formula  space group  case  functional  formation energy [eV]
Nd2InGe2  Pnma, orthorhombic  V_Nd^{0}, Nd-rich  ML-r²SCAN  3.22